amorphous Ba55Al36Ta9 oxide / ML-r2SCAN with HSE06's shift (remark: a learned potential made the glass; this method failed a lab check) / predicted Tauc band gap: 4.89 eV
Al0.58La0.34In0.08O1.5 glass / ML-r2SCAN with HSE06's shift (remark: a learned potential made the glass; this method failed a lab check) / predicted Tauc band gap: 5.30 eV
As0.25Sb0.62S0.13 glass / ML-r2SCAN with HSE06's shift (remark: a learned potential made the glass; this method failed a lab check) / predicted Tauc band gap: 0.27 eV
Ta0.68Ti0.18Na0.14O2.13 glass / ML-r2SCAN with HSE06's shift (remark: a learned potential made the glass; this method failed a lab check) / predicted Tauc band gap: 4.43 eV
Hf0.55Mg0.21Ti0.18Si0.06O1.79 glass / ML-r2SCAN with HSE06's shift (remark: a learned potential made the glass; this method failed a lab check) / predicted Tauc band gap: 4.40 eV
Ge0.03As0.36Se0.61 glass / ML-r2SCAN with HSE06's shift (remark: a learned potential made the glass; this method failed a lab check) / predicted Tauc band gap: 1.60 eV
Si0.22S0.78 glass / ML-r2SCAN with HSE06's shift (remark: a learned potential made the glass; this method failed a lab check) / predicted Tauc band gap: 2.90 eV
Al0.52Ti0.22W0.15Sr0.11O1.78 glass / ML-r2SCAN with HSE06's shift (remark: a learned potential made the glass; this method failed a lab check) / predicted Tauc band gap: 4.32 eV
amorphous Ge31Ga26Zn24W19 oxide / ML-r2SCAN with HSE06's shift (remark: a learned potential made the glass; this method failed a lab check) / predicted Tauc band gap: 4.23 eV
amorphous Ta81Al19 oxynitride with 35% N / ML-r2SCAN with HSE06's shift (remark: a learned potential made the glass; this method failed a lab check) / predicted Tauc band gap: 3.46 eV
amorphous As21Ge28Se51 / ML-r2SCAN with HSE06's shift (remark: a learned potential made the glass; this method failed a lab check) / predicted Tauc band gap: 1.29 eV
Ti0.47Hf0.44Zr0.09O2 glass / ML-r2SCAN with HSE06's shift (remark: a learned potential made the glass; this method failed a lab check) / predicted Tauc band gap: 4.21 eV
amorphous Hf45Al41Zr14 oxide / ML-r2SCAN with HSE06's shift (remark: a learned potential made the glass; this method failed a lab check) / predicted Tauc band gap: 5.51 eV
Ga0.13Ge0.35Te0.52 glass / ML-r2SCAN with HSE06's shift (remark: a learned potential made the glass; this method failed a lab check) / predicted Tauc band gap: 0.52 eV
Si0.74Mg0.11Ta0.11Al0.04O1.925 glass / ML-r2SCAN with HSE06's shift (remark: a learned potential made the glass; this method failed a lab check) / predicted Tauc band gap: 5.49 eV
amorphous Si12Sb5Te83 / ML-r2SCAN with HSE06's shift (remark: a learned potential made the glass; this method failed a lab check) / predicted Tauc band gap: 0.68 eV
Al0.66K0.27P0.07O1.3 glass / ML-r2SCAN with HSE06's shift (remark: a learned potential made the glass; this method failed a lab check) / predicted Tauc band gap: 5.38 eV
Al0.44Zn0.24In0.23Sn0.09O1.425 glass / ML-r2SCAN with HSE06's shift (remark: a learned potential made the glass; this method failed a lab check) / predicted Tauc band gap: 3.08 eV
amorphous As58Te42 / ML-r2SCAN with HSE06's shift (remark: a learned potential made the glass; this method failed a lab check) / predicted Tauc band gap: 0.67 eV
P0.54Lu0.46O2.04 glass / ML-r2SCAN with HSE06's shift (remark: a learned potential made the glass; this method failed a lab check) / predicted Tauc band gap: 6.81 eV
Si0.33As0.1Te0.57 glass / ML-r2SCAN with HSE06's shift (remark: a learned potential made the glass; this method failed a lab check) / predicted Tauc band gap: 1.12 eV
Pb0.76Y0.16Lu0.08O1.12 glass / ML-r2SCAN with HSE06's shift (remark: a learned potential made the glass; this method failed a lab check) / predicted Tauc band gap: 2.64 eV
Si0.5Ca0.35Zr0.11B0.04O1.63 glass / ML-r2SCAN with HSE06's shift (remark: a learned potential made the glass; this method failed a lab check) / predicted Tauc band gap: 5.88 eV
W0.56Ba0.44O2.12 glass / ML-r2SCAN with HSE06's shift (remark: a learned potential made the glass; this method failed a lab check) / predicted Tauc band gap: 4.71 eV